AcBe₂TaN₄ [Pmn2₁, No. 31]; ML-r2SCAN; cohesive energy per atom: 6.0 eV per atom
Ba₆Ni₂NAg [P2₁/c, No. 14]; ML-r2SCAN+rVV10; cohesive energy per atom: 3.3 eV per atom
Ti₄Mo₃Cu [Pmmm, No. 47]; ML-r2SCAN; cohesive energy per atom: 5.0 eV per atom
La3ScO4Cl4 [Amm2]; ML-r2SCAN; cohesive energy per atom: 6.2 eV per atom
MnGaSe₂ [P3m1, No. 156]; ML-r2SCAN+rVV10; cohesive energy per atom: 3.6 eV per atom
Cd4GeTe2Se3 [P-1]; ML-r2SCAN+rVV10; cohesive energy per atom: 2.7 eV per atom
NaAgZn₂B₂S₆ [P1, No. 1]; ML-r2SCAN+rVV10; cohesive energy per atom: 3.9 eV per atom
Ni₇InSb₂P₂ [I4/mmm, No. 139]; ML-r2SCAN; cohesive energy per atom: 4.2 eV per atom
In2NbI5Cl [I4mm]; ML-r2SCAN+rVV10; cohesive energy per atom: 3.0 eV per atom
C24H32CuN4O6 [P-1]; ML-r2SCAN+rVV10; cohesive energy per atom: 4.7 eV per atom
Mg₂ZrO₄ [R-3m, No. 166]; ML-r2SCAN; cohesive energy per atom: 6.1 eV per atom
Mg₂Co₃Si [P6₃/mmc, No. 194]; ML-r2SCAN; cohesive energy per atom: 3.9 eV per atom
V₂Cr₄Ga₃C₃ [I4/mmm, No. 139]; ML-r2SCAN; cohesive energy per atom: 4.8 eV per atom
Sr₂Cu₃AgPo₆ [P-31m, No. 162]; ML-r2SCAN+rVV10; cohesive energy per atom: 3.2 eV per atom
Au₃InZn₃ [R-3, No. 148]; ML-r2SCAN; cohesive energy per atom: 2.6 eV per atom
IrCuAl₂ [Pmn2₁, No. 31]; ML-r2SCAN; cohesive energy per atom: 5.2 eV per atom